Surrogate-model predictions

{"compound": "α-quartz SiO2", "space_group": "P3221", "system": "Be on Si's site next to interstitial N", "method": "ML-predicted HSE06", "remark": "shallow levels aren't counted", "transition level ε(+/0) measured down from the CBM [eV]": 5.75}
{"compound": "anatase titanium dioxide", "system": "Sn-on-Ti substitution adjacent to a Ca-on-Ti substitution", "method": "ML-estimated HSE06", "remark": "shallow levels aren't counted", "transition level ε(0/2-) measured down from the CBM [eV]": 2.38}
{"compound": "hexagonal La2O3", "space_group": "P-3m1", "system": "Te on O's site next to Zr on La's site", "method": "ML-HSE06", "remark": "shallow levels aren't counted", "transition level ε(-/3-) measured down from the CBM [eV]": 0.09}
{"compound": "3C-SiC", "space_group": "F-43m", "system": "Ge on Si's site next to Pt on Si's site", "method": "ML-predicted HSE06", "remark": "shallow levels aren't counted", "transition level ε(2+/+) measured down from the CBM [eV]": 2.22}
{"compound": "wurtzite GaN", "space_group": "P63mc", "system": "Ge on Ga's site next to interstitial Be", "method": "ML-predicted HSE06", "remark": "shallow levels aren't counted", "transition level ε(3+/+) measured down from the CBM [eV]": 0.52}
{"compound": "β-silicon nitride", "system": "Zn-on-Si substitution adjacent to a C-on-N substitution", "method": "estimated HSE06", "remark": "shallow levels aren't counted", "transition level ε(0/-) measured down from the CBM [eV]": 4.52}
{"compound": "beta-gallium oxide", "system": "Nb-on-Ga substitution adjacent to a Be-on-Ga substitution", "method": "ML-predicted HSE06", "remark": "shallow levels aren't counted", "transition level ε(+/0) measured down from the CBM [eV]": 0.9}
{"compound": "zinc-blende SiGe", "space_group": "#216", "system": "O interstitial defect adjacent to a F-on-Ge substitution, an ordered alloy", "method": "ML-estimated HSE06", "remark": "shallow levels aren't counted", "transition level ε(2+/+) measured down from the CBM [eV]": 0.99}
{"compound": "alpha-quartz germanium dioxide", "system": "Si-on-Ge substitution adjacent to a Li-on-Ge substitution", "method": "estimated HSE06", "remark": "shallow levels aren't counted", "transition level ε(0/-) measured down from the CBM [eV]": 3.64}
{"compound": "alpha-Al2O3", "space_group": "R-3c", "system": "C on O's site next to Sc on Al's site", "method": "ML-HSE06", "remark": "shallow levels aren't counted", "transition level ε(2+/+) measured down from the CBM [eV]": 5.18}
{"compound": "2H-tungsten disulfide", "system": "Sr-on-W substitution adjacent to a Ge-on-W substitution", "method": "estimated HSE06", "remark": "shallow levels aren't counted", "transition level ε(-/2-) measured down from the CBM [eV]": 0.78}
{"compound": "zinc-blende gallium arsenide", "space_group": "#216", "system": "O interstitial defect adjacent to a Ti-on-Ga substitution", "method": "ML-estimated HSE06", "remark": "shallow levels aren't counted", "transition level ε(+/0) measured down from the CBM [eV]": 0.6}
{"compound": "o-hafnium oxide", "space_group": "#29", "system": "Cu interstitial defect adjacent to a Zr-on-Hf substitution", "method": "ML-HSE06", "remark": "shallow levels aren't counted", "transition level ε(3+/2+) measured down from the CBM [eV]": 5.49}
{"compound": "wurtzite aluminum nitride", "system": "Na interstitial defect adjacent to a vacancy on the N sublattice", "method": "ML-predicted HSE06", "remark": "shallow levels aren't counted", "transition level ε(-/2-) measured down from the CBM [eV]": 0.08}
{"compound": "hafnium silicate", "space_group": "#141", "system": "vacancy on the Si sublattice adjacent to a vacancy on the Hf sublattice", "method": "ML-HSE06", "remark": "shallow levels aren't counted", "transition level ε(+/0) measured down from the CBM [eV]": 6.43}
{"compound": "sinoite (disilicon dinitride oxide)", "system": "Na-on-Si substitution adjacent to a F-on-N substitution", "method": "ML-estimated HSE06", "remark": "shallow levels aren't counted", "transition level ε(2+/+) measured down from the CBM [eV]": 6.46}
{"compound": "HfZrO4", "space_group": "Pc", "system": "Al on Hf's site next to Lu on Hf's site, an ordered alloy", "method": "ML-HSE06", "remark": "shallow levels aren't counted", "transition level ε(+/0) measured down from the CBM [eV]": 5.05}
{"compound": "c-silicon", "system": "substitutional Be impurity adjacent to a substitutional Au impurity", "method": "ML-estimated HSE06", "remark": "shallow levels aren't counted", "transition level ε(+/0) measured down from the CBM [eV]": 1.1}
{"compound": "diamond (carbon)", "system": "substitutional Sn impurity adjacent to a substitutional Ag impurity", "method": "estimated HSE06", "remark": "shallow levels aren't counted", "transition level ε(-/2-) measured down from the CBM [eV]": 0.26}
{"compound": "wurtzite BeO", "space_group": "P63mc", "system": "Ge on Be's site next to Mg on Be's site", "method": "surrogate HSE06", "remark": "shallow levels aren't counted", "transition level ε(2-/4-) measured down from the CBM [eV]": 0.25}
{"compound": "germanium-I", "system": "substitutional P impurity adjacent to a substitutional Ag impurity", "method": "surrogate HSE06", "remark": "shallow levels aren't counted", "transition level ε(0/-) measured down from the CBM [eV]": 0.41}
{"compound": "InGaZnO4", "space_group": "P2/m", "system": "Cd on Ga's site next to Na on Zn's site, an ordered alloy", "method": "ML-estimated HSE06", "remark": "shallow levels aren't counted", "transition level ε(-/2-) measured down from the CBM [eV]": 1.84}
{"compound": "h-boron nitride", "system": "Se-on-N substitution adjacent to a Be-on-B substitution", "method": "ML-predicted HSE06", "remark": "shallow levels aren't counted", "transition level ε(+/0) measured down from the CBM [eV]": 5.22}
{"compound": "2H-molybdenum disulfide", "system": "Cr interstitial defect adjacent to a Re-on-Mo substitution", "method": "ML-estimated HSE06", "remark": "shallow levels aren't counted", "transition level ε(+/0) measured down from the CBM [eV]": 0.1}